All results below come from a machine-learned surrogate that estimates what the named method would give; none is a calculation or measurement. Some random noise has been added.

The ML-estimated HSE06 overall cluster binding energy (all species neutral, positive when more stable than the fully separated parts) for a vacant site bordered by three Zn and one Be in substitutional positions in diamond-cubic Ge (Fd-3m) is about 3.5 eV.
The ML-estimated r2SCAN+rVV10 prediction for the work of separation (relaxed separated slabs minus the joined interface, per unit area, with the impurity on its preferred side) of antifluorite-structured sodium oxide (111) covered first with an amount of N equivalent to 0.27 ML and then with iridium(001) (remark: this method failed a lab check: a work of adhesion's change between two substrates) is about 0.6 J m⁻².
Checked the ML-estimated r2SCAN+rVV10 relaxed separation work (lower of the values for leaving the impurity on the film or on the substrate) for tin(100) in contact with rock salt-structured vanadium nitride (001) across an interface containing C impurities at 2.7e14 cm⁻² (remark: this method has passed no lab check, and failed one on pairs that react) and got 1.44 J m⁻².
For vanadium on Si's site next to interstitial Ta in 4H-SiC (P63mc), the ML-estimated HSE06 pairing energy (neutral pair from neutral constituents, positive means attraction) is 2.1 eV.
The predicted binding energy (positive if they attract) (between neutral defects) for a pair made of substitutional Al on the Ge site and substitutional La on the Ge site in zinc-blende GeSi (an ordered alloy), using ML-estimated HSE06, is about 1.0 eV.
For tin(100)/C40-structured tantalum disilicide (101̄1) with 8.1 atoms of Cr per square nanometre between film and substrate (remark: not checked against measurements), the relaxed separation work expected from ML-estimated r²SCAN is about 2.1 J m⁻².
We consider O on S's site next to Pd on Mo's site in 2H-MoS2 (P63/mmc), for which the ML-estimated HSE06 association energy (> 0 is attractive) for neutral defects is about 0.2 eV.
According to ML-estimated r²SCAN, the minimum segregation energy (interface minus semiconductor interior, at the most favourable site) for B at a site normally held by Si at the interface between La₃In (relaxed from COD 1538828) and silicon(001) (remark: an idealized interface) equals -0.9 eV.
In ML-estimated HSE06, the binding energy of the complex (positive if bound) for neutral defects associated with the Y-Mg pair (YGe–MgSi) in zinc-blende SiGe (F-43m, cubic, ordered alloy) is 2.4 eV.
What does ML-estimated r²SCAN give for the work of separation (relaxed separated slabs minus the joined interface, per unit area, with the impurity on its preferred side) of the palladium(111)/orthorhombic perovskite-structured strontium stannate (001) boundary decorated with C impurities at 5.4e14 cm⁻² (remark: not checked against measurements)? 1.92 J m⁻².
With exchange and correlation described by ML-estimated r²SCAN, the segregation energy per atom (most stable interface position minus a position inside the semiconductor) for the Ru interstitial at the interface between tungsten disilicide (MoSi2 type) and SiGe(110) (remark: an idealized interface) is -1.8 eV.
Density functional theory with ML-estimated r²SCAN puts the relaxed interfacial work of separation for the tin(100)/Fe2P-structured palladium silicide (112̄1) boundary decorated with 11.3 atoms/nm² of N (remark: not checked against measurements) at 0.50 J m⁻².
The short answer is that the ML-estimated HSE06 binding energy (positive if they attract) (between neutral defects) for a pair made of a chromium atom occupying a zirconium lattice site and a chlorine interstitial in zircon-type ZrSiO4 is 2.9 eV.
Density functional theory with ML-estimated HSE06 puts the binding energy (positive if they attract) (between neutral defects) for copper in an interstitial position adjacent to a phosphorus-on-silicon substitution in zinc-blende SiGe (ordered alloy) at about 0.6 eV.
Result for gold(111)/silicon carbide (110) (zinc blende type) with B at a dose of 4.3e14 cm^-2 between film and substrate (remark: not checked against measurements), ML-estimated r²SCAN level, relaxed separation work (lower of the values for leaving the impurity on the film or on the substrate): 2.14 J m⁻².
This section concerns interstitial Al next to interstitial W in zinc-blende SiGe (F-43m, an ordered alloy), whose complex binding energy (energy cost of separating the pair) for neutral pair from neutral constituents in ML-estimated HSE06 is 0.73 eV.
